Formula  Theory  Minimum interfacial distance [Å]
cubic La(110)/monoclinic Ga4GeO8(001) junction  ML-r2SCAN+rVV10  2.30
α-CaF2(110)/monoclinic Bi2O3(10-1) junction  ML-r2SCAN+rVV10  2.31
rhombohedral BaTiF6(10-10)/hexagonal Ta2AlC(0001) junction  ML-r2SCAN+rVV10  2.05
orthorhombic GeAsSe(001)/tetragonal CdZnTe2(112) [zincblende (110)] junction  ML-r2SCAN+rVV10  3.52
cubic MgS(100)/trigonal TiS2(0001) junction  ML-r2SCAN+rVV10  2.98
orthorhombic RuP2(001)/rhombohedral Sb2Te3(0001) junction  ML-r2SCAN+rVV10  2.59
I4/mmm Gd2BiO2(001) on P42/mnm MgF2(100)  ML-r2SCAN+rVV10  2.42
I-43d Bi4Si3O12(100) on Fm-3m DyH2(111)  ML-r2SCAN+rVV10  2.06
cubic SrS(100)/cubic CeO2(110) junction  ML-r2SCAN+rVV10  2.60
P21/c MoO2(10-1) on Fd-3m C(100)  ML-r2SCAN+rVV10  1.36
tetragonal Sr2ZnN2(110)/tetragonal Ba2SnO4(001) junction  ML-r2SCAN+rVV10  2.58
tetragonal TiAl(101)/hexagonal Ru(10-11) junction  ML-r2SCAN+rVV10  2.42
orthorhombic Nb3B4(001)/hexagonal La(0001) junction  ML-r2SCAN+rVV10  2.84
hexagonal GaS(0001)/tetragonal Hf3Ge2(100) junction  ML-r2SCAN+rVV10  2.46
rhombohedral BaTiF6(11-20)/cubic Co2MnGa(110) junction, fit 3  ML-r2SCAN+rVV10  2.03
Fm-3m Co2MnGe(110) on P63/mmc GaS(0001)  ML-r2SCAN+rVV10  2.40